At the ML model of the study of adsorption in HSE06+D4 (starting from r²SCAN's structures) level, the (121) InAcO3 surface (Pnma) shows an adsorption energy of F by HSE06+D4 of 0.20 eV. At the ML-RPBE level, the (001) Mo3Ca4Li surface (I4/mmm) shows an adsorption energy of H by RPBE of -0.54 eV. According to an ML model of the study of adsorption in HSE06 (starting from r²SCAN's structures), the (0001) CoNi3Te8 surface (R-3) has an adsorption energy of COOH by HSE06 of -0.02 eV. At the ML-RPBE level, the (001) ReTe2 surface (P-1) shows an adsorption energy of OH by RPBE of 1.43 eV. According to ML-RPBE, the (001) PdNiTi4 surface (P4/mmm) has an adsorption energy of CH3 by RPBE of 0.18 eV. According to an ML model of the study of adsorption in HSE06+D4 (starting from r²SCAN's structures), the (30-1) surface of Li3Be2InGe2P5N (C2) has an adsorption energy of S by HSE06+D4 of -1.09 eV. According to ML-r2SCAN meta-GGA, the (001) MnBaP surface (P4/nmm) has an adsorption energy of N by r2SCAN of -0.61 eV. At the ML-RPBE level, the (10-1) Zn2Ba3Sb4 surface (C2/m) shows an adsorption energy of S by RPBE of -0.75 eV.